Output of a DFT surrogate for known or invented materials (not simulated directly):

compound	symmetry	functional	result
ordered Rb0.5Li0.5GdSe2	Cmcm	ML-r2SCAN+rVV10	elastic constant (C33) 76 GPa
Au$_4$Tb$_3$Sr$_2$	P2$_1$/c	ML-r²SCAN	formation energy with spin-orbit coupling -0.8 eV/atom